Rough figures, taken from calculations and perturbed at random

According to approximate r2SCAN, P-site N with an adjacent P vacancy [+1] in GaP (F-43m) (zinc-blende) (remark: At the lowest form or the saddle a carrier is only weakly bound, and spreads over much of the supercell) has a migration barrier (in all three dimensions) of 2.73 eV.